Surrogate-model predictions

formula & space group & system & method & activation energy for migration [eV] \\
\hline
SiC & F-43m & zinc hopping via vacancies, 3C, on Si's site, paired with a vacancy of Si, charge +1 & ML-r2SCAN & 4.79 \\